Co3Ta/a-HfO2 interface, with 7 interfacial O atoms per nm² by ML-r2SCAN (remark: a learned potential made the glass) => unrelaxed work of separation 3.07 J/m²
Al2CCoTa3 [Fd-3m] by ML-r2SCAN => shear modulus 164 GPa